Approximate values from a learned model.

| Compound | Space group | Case | Theory | Remark | Result |
|---|---|---|---|---|---|
| germanium monosulfide (GeS) | Pnma, orthorhombic | Ge vacancy (V_{Ge}) diffusion, ion charge: 2, path: the easiest | ML-HSE06 on a learned potential's paths | - | migration barrier Em 0.9 eV |
| largely disordered CaCd on amorphous ZrO2 | - | - | ML-r2SCAN | a learned potential made the glass | unrelaxed W_sep 3.2 J/m2 |